Machine-learning estimates for known or invented materials (not calculations):

[ML-HSE] AcYV6O18 (P1): predicted smallest valence-to-conduction band separation at the same k-point = 4.20 eV
[ML-r²SCAN] Mn4WRu3 (Imm2): negative ratio of transverse to axial strain = 0.298